Formula & Theory & Remark & Modulus of elasticity [GPa] \\
\hline
melt-quenched amorphous Ga–Ge–Te–Se (19 at.% Ga, 7 at.% Ge, 27 at.% Te and 47 at.% Se) & ML-r2SCAN+rVV10 & a learned potential made the glass & 22.2 \\
amorphous Sb3Se43As54 & ML-r2SCAN+rVV10 & a learned potential made the glass & 17.3 \\
a-Fe–Ni–B (73 at.% Fe, 6 at.% Ni and 21 at.% B) & ML-r2SCAN & a learned potential made the glass; the modulus is about 15% above a fully relaxed glass's & 176 \\
melt-quenched amorphous SiAlHfOx (Si:Al:Hf = 76:16:8) & ML-r2SCAN+rVV10 & a learned potential made the glass & 73 \\